# ML estimates for known or invented materials (not simulated directly)

When the (001) surface of Pt2GaSn (space group Amm2) is calculated with ML-RPBE, the E<sub>ad</sub> of H using RPBE is -0.1 eV.
When SrHf<sub>4</sub>(PO<sub>4</sub>)<sub>6</sub> (space group R-3, no. 148) is calculated with ML-DFT (r2SCAN), the modulus of rigidity is 47 GPa.
We ran ML-DFT (r2SCAN) on crystalline HfMoC2 on amorphous Al2O3 with 7 O/nm² between them (remark: a learned potential made the glass) and found that its work of separation W<sub>sep</sub> without relaxation is 2.1 J/m².
We ran ML-r²SCAN+rVV10 on CaMg<sub>2</sub>Sb<sub>2</sub>(10-11) with an AlSb(110) overlayer (remark: this method failed a lab check) and found that its work of interfacial separation is 0.5 J/m².
We ran ML-r²SCAN with HSE06's shift on Ti<sub>19</sub>Si<sub>14.3</sub>O<sub>66.7</sub> glass (remark: a learned potential made the glass; this method failed a lab check) and found that its predicted Tauc optical gap is 4.4 eV.
We ran ML-hybrid DFT (HSE06) on Ba<sub>2</sub>Hf<sub>2</sub>H<sub>4</sub>Pt<sub>3</sub> (space group P-1, no. 2) and found that its predicted bandgap energy is 0.0 eV.
When amorphous Ge21Sb9Se70 is calculated with ML-r²SCAN+rVV10 (remark: a learned potential made the glass), the density ρ is 4.4 g/cm³.
When Sr<sub>4</sub>Ca<sub>2</sub>Pd<sub>3</sub>O<sub>9</sub> (space group P-1, no. 2) is calculated with ML-hybrid DFT (HSE06), the predicted bandgap energy is 2.7 eV.
We ran ML-DFT (r2SCAN) on a neutral Zr-site vacancy (VZr) in Zr<sub>5</sub>Si<sub>3</sub> (space group P6<sub>3</sub>/mcm, no. 193) (Zr-rich) and found that its formation energy E<sub>f</sub> is 3.1 eV.
When a neutral Al-site vacancy (VAl) in Al<sub>5</sub>Sb<sub>3</sub>Se<sub>3</sub> (space group Pmm2, no. 25) (Al-rich) is calculated with ML-DFT (r2SCAN), the formation energy E<sub>f</sub> is 2.5 eV.
When Pmc21 AlGaN2(100) [wurtzite (11-20)] on P42/m La2Pd2O5(110) is calculated with ML-r²SCAN+rVV10 (remark: this method failed a lab check), the work of interfacial separation is 1.8 J/m².
We ran ML-r²SCAN+rVV10 on Sr3RhBi3 (space group C2/m) and found that its Drude plasma energy ħΩ_p is 2.3 eV.